Surrogate-model predictions

1. orthorhombic BaZnF₄(010)/tetragonal AgLaOS(001): surrogate r²SCAN+rVV10 ideal work of separation 0.44 J m⁻²
2. Pd(001) on Si-ended W5Si3(110) (W5Si3 structure): surrogate r²SCAN+rVV10 (remark: this method has passed no lab check, and failed one on pairs that react) ideal work of separation 4.1 J m⁻²